Estimates for ideal, clean interfaces

compound; functional; remark; work of separation [J/m²]
Ba(110) deposited on La2SiO5(100); ML-r2SCAN+rVV10; this method failed a lab check: a work of adhesion's change between two substrates; 0.8
P6/mmm NbB2(0001) on Pm-3m Pd3Sn(111); ML-r2SCAN+rVV10; -; 4.2
B13C2(01-12) deposited on Ca2GeO4(010); ML-r2SCAN+rVV10; this method failed a lab check: work of separation; 1.9
PbS(100) deposited on Li2AgSb(100); ML-r2SCAN+rVV10; -; 0.7